Properties predicted by machine learning for known or invented materials.

Q: What does ML-r²SCAN+rVV10 give for SnMg3Se4 (space group R3m)?
A: The P-wave velocity V_P is 3.97 km s⁻¹.

Q: What does ML-r²SCAN with spin–orbit coupling give for BaGe2O3 (space group I4_1/amd)?
A: The valence-band spin-splitting energy is 0.00 meV.